1. Cu1 O2 Sc1 (P6_3/mmc, No. 194), Co-on-Sc substitution, at the chemical potential limit most favorable to the defect: ML-r2SCAN with HSE06 band edges (remark: further charges may be stable) defect formation energy E^f for a mid-gap Fermi level 0.22 eV
2. Cd1 S3 Zn2 (Cc, No. 9), Ag interstitial defect: an ML model of the study of a defect (r2SCAN+rVV10, against HSE06's band edges) (remark: further charges may be stable) energy of formation of the defect with the Fermi energy at the gap centre, in the growth limit that favours it 1.62 eV
3. Ca1 O8 Ra2 V2 (P-1, No. 2): ML-r2SCAN+U K_0 63 GPa
4. Al5 Fe6 (C2/m, No. 12), Fe–Al antisite pair, charge: 0: ML-r²SCAN swap energy ΔE_swap for two nearby atoms 0.41 eV
5. HfO2/crystalline Zr3TaC4 interface: ML-r²SCAN (remark: a learned potential made the glass) work per unit area to separate the interface without relaxation 1.77 J/m2
6. Th2GaSb (Fm-3m), (110) surface: ML-r2SCAN+rVV10 E_vac − E_F 3.63 eV
7. (102)-oriented Ba2 Pd1 surface (Pnma, No. 62): an ML model of the study of adsorption in HSE06+D4 (starting from r2SCAN+rVV10's structures) energy of adsorption of CO from the D4-corrected HSE06 hybrid functional -1.23 eV
8. amorphous Ga19Se81: ML-r2SCAN+D3 (remark: a learned potential made the glass) ΔE_f -0.20 eV/atom
9. Be4 I1 Sb5 (I-4, No. 82): ML-r2SCAN+rVV10 formation energy per atom -0.03 eV/atom
10. (101)-oriented Ag4 V1 surface (I4/m, No. 87): ML-r²SCAN E_vac − E_F 4.19 eV
11. Ba4 Cu7 La2 O15 (Cmmm, No. 65): ML-r²SCAN K_0 120 GPa
12. K1 O3 V1 (P-1, No. 2): ML-r²SCAN hole mass 9.0 m_e